ML-r2SCAN predicts that PuB2Ca [R-3m] has a bulk/shear modulus ratio of 1.51.